Surrogate-model predictions

{"formula": "α-Al2O3", "case": "phosphorus replacing an oxygen atom next to titanium in place of one aluminum atom", "xc": "ML-HSE06", "remark": "shallow levels aren't counted", "ε(+5/+4) measured down from the conduction band edge [eV]": 7.81}
{"formula": "2H-MoS2", "sg": "P63/mmc", "case": "vacancy on the Mo sublattice immediately neighbouring interstitial Fe", "xc": "estimated HSE06", "binding energy (positive if they attract) (v_Mo(-1) + Fe_i(+1) → v_Mo–Fe_i(0)) [eV]": 2.44}
{"formula": "low quartz (SiO2)", "case": "vacancy of Si next to interstitial Cu", "xc": "estimated HSE06", "binding energy for v_Si(-4) + Cu_i(+1) → v_Si–Cu_i(-3) [eV]": 5.4}
{"formula": "m-ZrO2", "case": "substitutional Se on the O site paired with one Sr atom in place of a host Zr atom at nearest-neighbour distance", "xc": "ML-HSE06", "remark": "shallow levels aren't counted", "ε(+2/0) above the valence band maximum [eV]": 1.51}
{"formula": "cubic BAs", "case": "nearest-neighbour configuration of Be at a site normally held by B and the Zn-on-B substitution", "xc": "ML-predicted HSE06", "binding energy, neutral complex from neutral partners [eV]": 0.74}
{"formula": "bulk 2H-WSe2", "case": "vacant W site with the Fe interstitial as its nearest neighbour", "xc": "ML-estimated HSE06", "pair binding energy at total charge -2 [eV]": 2.25}
{"formula": "baddeleyite-type HfO2", "case": "complex of Lu substituting for Hf and a N_O substitution", "xc": "ML-HSE06", "remark": "shallow levels aren't counted", "position of the +2/+1 level above the VBM [eV]": 1.53}
{"formula": "crystalline InGaZnO4, with Ga and Zn ordered in rows", "case": "Sc on Ga's site next to a vacancy of O", "xc": "ML-estimated HSE06", "binding energy at E_F = the conduction band's bottom [eV]": -0.16}
{"formula": "hafnon, HfSiO4", "case": "As-on-Hf substitution immediately neighbouring the In-on-Hf substitution", "xc": "ML-estimated HSE06", "complex binding energy, As_Hf(+1) + In_Hf(-1) → As_Hf–In_Hf(0) [eV]": 0.4}
{"formula": "2H-WS2", "sg": "P63/mmc", "case": "Fe atom occupying a W site paired with a C interstitial", "xc": "estimated HSE06", "remark": "shallow levels aren't counted", "transition level below conduction band (+2/0) [eV]": 1.5}
{"formula": "Si2N2O", "sg": "Cmc21", "case": "migration of interstitial molybdenum, orthorhombic, charge +1", "xc": "ML-estimated HSE06", "migration energy [eV]": 0.55}
{"formula": "3C-SiC", "case": "Zr(Si) diffusing via V(Si) in charge state +1", "xc": "estimated r2SCAN", "energy barrier for diffusion (excluding formation) [eV]": 5.85}
{"formula": "zinc-blende GaAs", "sg": "F-43m", "case": "Be on Ga's site next to P on Ga's site", "xc": "ML-estimated HSE06", "remark": "shallow levels aren't counted", "thermodynamic +1/0 level above the valence band [eV]": 1.07}
{"formula": "HfZrO4", "sg": "Pc", "case": "nearest-neighbor pair of Lu substituting for Hf and an Ag_Zr substitution, an ordered alloy", "xc": "ML-HSE06", "remark": "shallow levels aren't counted", "transition level below conduction band (-3/-4) [eV]": 3.54}
{"formula": "tetragonal SrTiO3", "case": "Li_i defect adjacent to the Ni interstitial", "xc": "surrogate HSE06", "remark": "shallow levels aren't counted", "transition level for +3/+2 relative to the VBM [eV]": 1.91}
{"formula": "α-quartz GeO2", "case": "beryllium interstitial paired with interstitial hydrogen", "xc": "ML-predicted HSE06", "binding energy of the complex formed via Be_i(+2) + H_i(+1) → Be_i–H_i(+3) [eV]": -1.13}
{"formula": "bixbyite Sc2O3", "case": "Na on Sc's site next to interstitial H", "xc": "ML-estimated HSE06", "remark": "shallow levels aren't counted", "location of ε(-1/-3) above the valence band edge [eV]": 4.47}
{"formula": "Si-I", "case": "nearest-neighbor pair of Pd substituting for Si and B in place of one Si atom", "xc": "estimated HSE06", "binding energy of the neutral pair [eV]": 0.8}
{"formula": "BeO", "case": "Y_Be–V_Be pair carrying total charge -1, wurtzite", "xc": "surrogate r2SCAN", "energy barrier for diffusion (excluding formation) [eV]": 2.48}
{"formula": "wurtzite ZnO", "case": "first-neighbour pair formed by Mo on the Zn sublattice and a vacant O site", "xc": "ML-HSE06", "stabilization energy of the pair in Mo_Zn(+1) + v_O(0) → Mo_Zn–v_O(+1) [eV]": 0.37}
{"formula": "CuAu-type InGaAs2", "case": "first-neighbour pair formed by one Fe atom in an interstitial position and a single La atom replacing Ga, an ordered alloy", "xc": "ML-predicted HSE06", "remark": "shallow levels aren't counted", "ε(+1/0) − E_V [eV]": 0.57}
{"formula": "diamond-cubic Ge", "case": "nearest-neighbour pair of an extra C atom between lattice sites and an extra Fe atom between lattice sites", "xc": "ML-HSE06", "remark": "shallow levels aren't counted", "+1/0 charge-state transition energy above the VBM [eV]": 0.18}
{"formula": "SiGe, ordered as zinc blende (the real alloy is random)", "case": "substitutional sulfur on the silicon sublattice paired with selenium in place of one germanium atom", "xc": "estimated HSE06", "remark": "shallow levels aren't counted", "ε(+2/+1) − E_V [eV]": 0.65}
{"formula": "β-Si3N4", "sg": "P63/m", "case": "nearest-neighbour configuration of the Be-on-Si substitution and the B_Si substitutional defect", "xc": "ML-estimated HSE06", "binding energy (positive if they attract) (B_Si(-1) + Be_Si(-2) → B_Si–Be_Si(-3)) [eV]": -1.24}
{"formula": "fluorite CaF2", "case": "As_Ca-Y_Ca pair", "xc": "surrogate HSE06", "remark": "shallow levels aren't counted", "energy of the 0/-2 transition above the valence band top [eV]": 7.47}
{"formula": "β-Ga2O3", "case": "Mo on Ga's site next to interstitial Cu", "xc": "surrogate HSE06", "remark": "shallow levels aren't counted", "+2/+1 ionization level above the VBM [eV]": 2.75}
{"formula": "zinc-blende GaSb", "sg": "F-43m", "case": "nearest-neighbour configuration of Be substituting for Ga and O substituting for Sb", "xc": "surrogate HSE06", "binding energy for Be_Ga(-1) + O_Sb(+1) → Be_Ga–O_Sb(0) [eV]": 0.46}
{"formula": "A-type La2O3", "case": "As at a site normally held by O and one W atom in place of a host La atom on neighbouring sites", "xc": "surrogate HSE06", "remark": "shallow levels aren't counted", "E(+4/+2) − E_VBM [eV]": 1.98}
{"formula": "wurtzite GaN", "case": "nearest-neighbor pair of substitutional Zn on the Ga sublattice and Y substituting for Ga", "xc": "ML-predicted HSE06", "energy lowering upon pairing, Y_Ga(0) + Zn_Ga(0) → Y_Ga–Zn_Ga(0) [eV]": 0.12}
{"formula": "AlN", "sg": "P63mc", "case": "Pt migration by the interstitial mechanism, wurtzite, charge +2", "xc": "surrogate r2SCAN", "migration energy [eV]": 1.67}
{"formula": "zinc-blende GaP", "case": "substitutional S on the P site next to F occupying one P site", "xc": "surrogate HSE06", "remark": "shallow levels aren't counted", "+1/-1 level, VBM-referenced [eV]": 1.62}
{"formula": "diamond", "case": "V_C defect immediately neighbouring a single Mn interstitial", "xc": "ML-HSE06", "binding energy (positive if they attract) (v_C(0) + Mn_i(+1) → v_C–Mn_i(+1)) [eV]": 7.24}